{"compound": "O-doped Pt at 550 K", "method": "ML-r2SCAN", "free energy of segregation to grain boundaries [eV]": -0.53}
{"compound": "R-3m SmSI(0001) grown on I-42d CuInSe2(110)", "method": "ML-r²SCAN+rVV10", "remark": "this method failed a lab check", "work of separation [J/m²]": 0.17}